Approximate values from a learned model for real and hypothetical materials (not first-principles results).

Zr2ScCuNi2 in Cmcm by ML-r2SCAN => elastic stiffness constant C44 33.1 GPa
PbNi9Sb2 in P4/mmm, No. 123 by ML-r2SCAN => elastic stiffness constant C44 81.4 GPa
Mn3Ru2 in I4/mmm, No. 139 by ML-r2SCAN => elastic stiffness constant C44 118.2 GPa
FeRh6Ge in P4/mmm by ML-r2SCAN => elastic stiffness constant C44 139.2 GPa
Sr3P2O in Pbam by ML-r2SCAN+rVV10 => elastic stiffness constant C44 34.6 GPa
Rh2CaGe2 in P4/nmm, No. 129 by ML-r2SCAN => elastic stiffness constant C44 39.5 GPa
ScTl3Sb2Se6 in C2/m, No. 12 by ML-r2SCAN+rVV10 => elastic stiffness constant C44 29.5 GPa
TiScNaO4 in P4/nmm, No. 129 by ML-r2SCAN => elastic stiffness constant C44 43.6 GPa
CuDy3SiSe7 in P6_3, No. 173 by ML-r2SCAN => elastic stiffness constant C44 33.2 GPa
Ga3PtY2Ge4 in P-4m2, No. 115 by ML-r2SCAN => elastic stiffness constant C44 26.7 GPa
Y4Fe3Rh in I4/mmm by ML-r2SCAN => elastic stiffness constant C44 25.2 GPa
NdAgO2 in R-3m, No. 166 by ML-r2SCAN => elastic stiffness constant C44 6.6 GPa
Ag2Ir5V in I4/mmm, No. 139 by ML-r2SCAN => elastic stiffness constant C44 132.9 GPa
Ba4CeHf3O12 in R-3m by ML-r2SCAN+U => elastic stiffness constant C44 65.5 GPa
Ce5Y3 in P63/mcm by ML-r2SCAN => elastic stiffness constant C44 23.3 GPa
In6Te2SeS2O4 in I4_1md, No. 109 by ML-r2SCAN+rVV10 and r2SCAN => elastic stiffness constant C44 16.1 GPa
IrRh3Pt2Si4 in P-4m2, No. 115 by ML-r2SCAN => elastic stiffness constant C44 81.9 GPa
Ba3TeF3 in R-3, No. 148 by ML-r2SCAN+rVV10 => elastic stiffness constant C44 22.0 GPa
Zn2Rh2Ca3Ge4 in Immm, No. 71 by ML-r2SCAN => elastic stiffness constant C44 40.6 GPa
TiNiNb2 in P4/mmm, No. 123 by ML-r2SCAN => elastic stiffness constant C44 50.6 GPa
ZnSnHg2SeO3 in C2 by ML-r2SCAN+rVV10 => elastic stiffness constant C44 12.6 GPa
K2As2Cl3O4F in P2_1, No. 4 by ML-r2SCAN => elastic stiffness constant C44 8.3 GPa
LaSm3ErGa5Cu4 in P-3m1 by ML-r2SCAN => elastic stiffness constant C44 45.2 GPa
InFeZn3O6 in R3m, No. 160 by ML-r2SCAN => elastic stiffness constant C44 43.5 GPa
Bi4CoRhBa2 in Amm2, No. 38 by ML-r2SCAN+rVV10 => elastic stiffness constant C44 23.2 GPa
FePd8Cu2 in C2/m by ML-r2SCAN => elastic stiffness constant C44 82.0 GPa
Bi2PdRuZr2 in I-42d, No. 122 by ML-r2SCAN => elastic stiffness constant C44 50.9 GPa
LiTeOF5 in Cc, No. 9 by ML-r2SCAN => elastic stiffness constant C44 14.7 GPa
Ni3Ge2 in Cmcm, No. 63 by ML-r2SCAN => elastic stiffness constant C44 75.7 GPa
AgCo2Fe3Mn12Ti6 in Pmmm, No. 47 by ML-r2SCAN => elastic stiffness constant C44 79.2 GPa
Cr2MnCaO6 in R3, No. 146 by ML-r2SCAN+U and HSE06 => elastic stiffness constant C44 106.0 GPa
Co6H8Li2O4 in P-1, No. 2 by ML-r2SCAN+rVV10 => elastic stiffness constant C44 30.5 GPa